CaCrVO<sub>9</sub>P<sub>2</sub> (No. 62)
functional: ML-HSE
birefringence: 0.062

PaBr<sub>2</sub>Cl<sub>2</sub> (No. 65)
functional: ML-HSE
birefringence: 0.229